{"formula": "Li4Pd3Ga", "sg": "R3m", "xc": "ML-r2SCAN", "bulk modulus B [GPa]": 70}
{"formula": "ZnMn2CrO6", "sg": "C2/m", "xc": "ML-r²SCAN+U", "bulk modulus B [GPa]": 126}
{"formula": "LaMgAu2Ga", "sg": "I-4m2", "xc": "ML-r2SCAN", "bulk modulus B [GPa]": 84}
{"formula": "Y2AlNi10Sb6Ru", "sg": "P-3m1", "xc": "ML-r2SCAN", "bulk modulus B [GPa]": 135}
{"formula": "Sc5ZrCu4", "sg": "P4/mmm", "xc": "ML-r2SCAN", "bulk modulus B [GPa]": 88}
{"formula": "ZnSn3Hg2As6", "sg": "P-4m2", "xc": "ML-r²SCAN+rVV10", "bulk modulus B [GPa]": 60}
{"formula": "AlAs3O6N2", "sg": "C2", "xc": "ML-r²SCAN+rVV10", "bulk modulus B [GPa]": 36}
{"formula": "La3Ga2Al", "sg": "P4/mmm", "xc": "ML-r2SCAN", "bulk modulus B [GPa]": 54}
{"formula": "Ba3Pd4Al4", "sg": "Cmcm", "xc": "ML-r²SCAN+rVV10", "bulk modulus B [GPa]": 59}
{"formula": "NaHfGe", "sg": "Imm2", "xc": "ML-r2SCAN", "bulk modulus B [GPa]": 50}
{"formula": "Er2ZrScIn2Ru2", "sg": "Fm-3m", "xc": "ML-r²SCAN+U", "bulk modulus B [GPa]": 110}
{"formula": "Li3PaNp2Te6", "sg": "C2/m", "xc": "ML-r²SCAN+rVV10", "bulk modulus B [GPa]": 39}
{"formula": "Al8ZnNi3F32", "sg": "P-1", "xc": "ML-r²SCAN+U", "bulk modulus B [GPa]": 66}
{"formula": "TlAsH2", "sg": "Cm", "xc": "ML-r²SCAN+rVV10", "bulk modulus B [GPa]": 17}
{"formula": "Rb12NaCa5La", "sg": "Im-3", "xc": "ML-PBEsol", "bulk modulus B [GPa]": 8}
{"formula": "AlV16Ga4Pt", "sg": "P-42m", "xc": "ML-r2SCAN", "bulk modulus B [GPa]": 164}